Task: estimate the ML-HSE06 result for Cd2GeSe4 (Pnma).
Answer: clamped-ion dielectric permittivity ε(∞) 6.75

Q: What does ML-r2SCAN give for a (100)-oriented surface of NiHf3O8 (P1)?
A: The valence band maximum below the vacuum level is 6.91 eV.

Q: What does ML-r2SCAN give for a dilute Cu impurity in A15 chromium metal?
A: The solution energy relative to the elemental solute is 1.03 eV.

Q: What does ML-r2SCAN with HSE06 band edges give for 4H-SiC(0001) covered by PdSn4 (remark: this method failed a lab check)?
A: The n-type Schottky barrier is 1.44 eV.